Properties predicted by machine learning for real and hypothetical materials:

- Cu2MgGeTe4 (I-4), F-on-Te substitution: ML-r2SCAN+rVV10 with HSE06 band edges (remark: further charges may be stable) donor level (0/+1) above E_v 0.2 eV
- AlGdO4 (C2/m), Li interstitial: ML-DD-RSH-CAM (remark: further charges may be stable) donor level (0/+1) above E_v 5.0 eV
- CeV2O6(IO3) (Pbcm), V on Ce's site: ML-DD-RSH-CAM (remark: further charges may be stable) donor level (0/+1) above E_v 1.1 eV
- Cs4OsO4 (C2/m), Al-on-Os substitution: ML-r2SCAN with HSE06 band edges (remark: further charges may be stable) donor level (0/+1) above E_v 0.6 eV
- CuAu-ordered CuAlS2, Al-on-S antisite: ML-HSE06 (remark: further charges may be stable) donor level (0/+1) above E_v 1.1 eV
- Hf7IrO16 (Immm), N on O's site: ML-r2SCAN with HSE06 band edges (remark: further charges may be stable) donor level (0/+1) above E_v 0.4 eV
- RhSiP (P21/c), O-on-P substitution: ML-r2SCAN with HSE06 band edges (remark: further charges may be stable) donor level (0/+1) above E_v 0.4 eV
- Ba2RaMo2WO12 (P21/c), native W interstitial: ML-HSE06 (remark: further charges may be stable) donor level (0/+1) above E_v 4.2 eV